Machine-learning estimates, not calculations

Calculations on As substituting for Hf and W occupying one Hf site side by side in polar orthorhombic HfO2 with surrogate HSE06 (remark: shallow levels aren't counted) yield a ε(-4/-5) measured down from the conduction band edge of 0.63 eV.
Calculations on the Lu_Pt–V_Pt complex in Pt (Fm-3m) (fcc) with ML-predicted r2SCAN yield a migration barrier of 1.74 eV.
Calculations on interstitial Co diffusion in SnO (P4/nmm) (tetragonal, charge 0) with surrogate r2SCAN yield an activation energy for migration of 0.57 eV.
With ML-estimated HSE06, we obtain for the Ca_Zn-Li_i pair in zinc-blende ZnS (F-43m) a binding energy for Ca_Zn(0) + Li_i(-1) → Ca_Zn–Li_i(-1) of 0.26 eV.
With surrogate HSE06, we obtain for the Ga_i defect next to one Fe atom in place of a host Ga atom in wurtzite GaN (remark: shallow levels aren't counted) a +3/+2 thermodynamic level below the CBM of 2.6 eV.
Calculations on a complex of a Pd-for-Si substitution and a vanadium-for-C substitution in 4H-carborundum (P6_3mc, No. 186) with estimated HSE06 yield an association energy (positive means attraction) for EF at midgap of 1.69 eV.
Calculations on Br at an O site next to Y on the Si site in α-quartz SiO2 (P3221) with ML-predicted HSE06 yield a binding energy, neutral complex from neutral partners of 6.01 eV.
Calculations on W interstitial carrying total charge +1 in Y2O3 (bixbyite) with ML-predicted r2SCAN yield a migration barrier of 1.62 eV.